Rough figures, taken from calculations and perturbed at random.

In approximate HSE, the metastable (-1/-2) defect level above the top of the valence band associated with Ge_Al–Hᵢ in AlN is 4.94 eV.
Entry for F migration by the interstitial mechanism in Ni (Fm-3m, fcc): approximate r²SCAN migration energy (Em) for three-dimensional transport = about 1.30 eV.
Approximate r²SCAN puts the highest transition-state energy among solute hops for titanium-vacancy-assisted migration of titanium-site copper in Ti (P6₃/mmc, hcp) at 1.13 eV.
For reference, the approximate r²SCAN E(d = 4.65 Å) − E(nearest pair) for q = +3 (lowest found) for Zr_Sc–V_O in cubic Sc₂O₃ (Ia3̄) is about -0.3 eV.
We consider HfGe2 on c-BN(001) (remark: this method failed its lab check), for which the approximate r²SCAN with HSE06 band edges n-type Schottky barrier is about 4.29 eV.
Approximate r²SCAN impurity energy at the interface relative to the Ge interior for Be in place of Ge or Si at the interface of Ge on Si(110) (0.8×10¹⁴ per cm²): 0.14 eV.
In approximate r²SCAN, the grain boundary segregation free energy associated with a solid solution of silicon in rhodium at a temperature of 700 K is about -0.9 eV.
The approximate HSE data give the Eb for (Al_Si-Naᵢ)[+1] from Al_Si[0] + Naᵢ[+1] (positive = bound) for Al_Si–Naᵢ in quartz (SiO₂) (P3₂21) as about 0.05 eV.
Q: What is the approximate HSE (0/-1) defect level above the top of the valence band for In on Ga's site next to a vacancy of N in wurtzite GaN (P63mc) (remark: at or just beyond a band edge in HSE06)? A: 3.2 eV.
Note on boron-vacancy-assisted migration of boron-site tin in BN (F4̄3m, zinc-blende, charge state -2): migration energy (Em) for three-dimensional transport with approximate HSE is about 3.7 eV.
For reference, the approximate r²SCAN interfacial segregation energy relative to bulk In₀.₂₅Ga₀.₇₅As for B_Ga or B_In at the In₀.₂₅Ga₀.₇₅As/GaAs(001) interface (0.78 × 10¹⁴ atoms per square centimeter) is about 0.04 eV.
In this work, the vacancy formation energy (Evf) for Mn migration by the vacancy mechanism in W (Im-3m, bcc, on W's site, paired with a vacancy of W) at the approximate r²SCAN level is about 3.0 eV.
